Machine-learning estimates, not calculations

* I4/mmm NbPd3(101) on F-43m ZnSe(110): surrogate r2SCAN+rVV10 (remark: this method failed a lab check: work of separation) work of separation 1.88 J/m²
* rubidium hexachloroplatinate (110) [Fm-3m] on a CaIn2P2(0001) [P6_3/mmc] substrate: surrogate r2SCAN+rVV10 work of separation 0.6 J/m²
* P63/mmc Zn(0001) on F-43m ScPdSb(110): surrogate r2SCAN+rVV10 (remark: this method failed a lab check: work of separation) work of separation 1.54 J/m²
* tantalum monoboride (010) [Cmcm] on an yttrium indium oxide (10-10) [P6_3cm] substrate: surrogate r2SCAN+rVV10 (remark: this method failed a lab check: work of separation) work of separation 3.5 J/m²
* copper indium sulfide (101) [I-42d] on a germanium(110) [Fd-3m] substrate: surrogate r2SCAN+rVV10 work of separation 1.24 J/m²
* Pnma TiSi(210) on R-3 NiTiO3(10-11): surrogate r2SCAN+rVV10 (remark: this method failed a lab check: work of separation) work of separation 1.83 J/m²
* copper(100) [Fm-3m] on a chromium sulfide bromide (001) [Pmmn] substrate: surrogate r2SCAN+rVV10 (remark: this method failed a lab check: work of separation) work of separation 0.36 J/m²
* potassium(110) in contact with carbon(001) (diamond type): surrogate r2SCAN+rVV10 (remark: this method failed its lab check) work of separation 1 J/m²